Estimates for ideal, clean interfaces

{"compound": "Li3TaO4 (001) with a MgGeAs2 (001) overlayer", "method": "ML-estimated r2SCAN+rVV10", "separation work [J/m2]": 0.7}
{"compound": "YPd3 (111) with a WN (10-12) overlayer", "method": "ML-estimated r2SCAN+rVV10", "separation work [J/m2]": 3.5}
{"compound": "TiSe (10-10) with a Hf5Te4 (110) overlayer", "method": "ML-estimated r2SCAN+rVV10", "separation work [J/m2]": 0.6}
{"compound": "Pm-3m TaIr3(100) on Cmcm Pd3Te2(021)", "method": "ML-estimated r2SCAN+rVV10", "separation work [J/m2]": 4}
{"compound": "PtSb (10-10) with a Hf (10-11) overlayer", "method": "ML-estimated r2SCAN+rVV10", "separation work [J/m2]": 3.2}
{"compound": "Co2MnSi (111) with a Mo (110) overlayer", "method": "ML-estimated r2SCAN+rVV10", "separation work [J/m2]": 4.8}
{"compound": "LiPd (0001) with a cubic La (100) overlayer", "method": "ML-estimated r2SCAN+rVV10", "separation work [J/m2]": 3.2}
{"compound": "K3AuO (110) with an InNbO4 (110) overlayer", "method": "ML-estimated r2SCAN+rVV10", "separation work [J/m2]": 0.9}
{"compound": "Nb2C (100) with a Ru5Si3 (100) overlayer", "method": "ML-estimated r2SCAN+rVV10", "separation work [J/m2]": 5}
{"compound": "LaOBr (001) with a monoclinic Ga2O3 (100) overlayer", "method": "ML-estimated r2SCAN+rVV10", "separation work [J/m2]": 0.3}
{"compound": "TiSi2 (001) [Fddd] with a LaPt2 (111) overlayer", "method": "ML-estimated r2SCAN+rVV10", "separation work [J/m2]": 3}
{"compound": "RuB2 (100) with a ScTe (10-10) overlayer", "method": "ML-estimated r2SCAN+rVV10", "separation work [J/m2]": 1.1}
{"compound": "I4/mmm Sr4P2O(001) on R-3m Ba2PCl(10-14)", "method": "ML-estimated r2SCAN+rVV10", "separation work [J/m2]": 1}
{"compound": "TaC (100) with a Nb2B3 (010) overlayer", "method": "ML-estimated r2SCAN+rVV10", "separation work [J/m2]": 5.1}
{"compound": "Rb2Se (111) with a Ba3As2O8 (0001) overlayer", "method": "ML-estimated r2SCAN+rVV10", "separation work [J/m2]": 0.8}
{"compound": "TiSi2 (021) [Cmcm] with a LuRh2 (100) overlayer", "method": "ML-estimated r2SCAN+rVV10", "separation work [J/m2]": 4}
{"compound": "wurtzite CuI (10-10) with a Ti3AlC2 (0001) overlayer", "method": "ML-estimated r2SCAN+rVV10", "remark": "this method failed a lab check: work of separation", "separation work [J/m2]": 2.1}
{"compound": "Y (0001) bonded to tetragonal zirconia-type ZrO2 (101)", "method": "ML-estimated r2SCAN+rVV10", "remark": "this method failed a lab check: a work of adhesion's change between two substrates", "ideal work of separation (W_sep) [J/m2]": 2.1}
{"compound": "Fm-3m Rb2Te(111) on R-3m Ba3As2O8(0001)", "method": "ML-estimated r2SCAN+rVV10", "separation work [J/m2]": 0.7}
{"compound": "Tm (0001) with a Ti2O (0001) overlayer", "method": "ML-estimated r2SCAN+rVV10", "separation work [J/m2]": 3.6}
{"compound": "P-62m TaN(10-10) on Fd-3m YNi2(110)", "method": "ML-estimated r2SCAN+rVV10", "separation work [J/m2]": 4.2}
{"compound": "P4/mcc TaTe4(100) on Fm-3m Co2MnGa(110)", "method": "ML-estimated r2SCAN+rVV10", "separation work [J/m2]": 1.4}
{"compound": "I4/mmm ZrH2(112) on Fm-3m RbBr(100)", "method": "ML-estimated r2SCAN+rVV10", "remark": "this method failed a lab check: work of separation", "separation work [J/m2]": 0.7}
{"compound": "P-6m2 TaN(11-20) on P42/nmc ZrO2(001)", "method": "ML-estimated r2SCAN+rVV10", "remark": "this method failed a lab check: work of separation", "separation work [J/m2]": 2.2}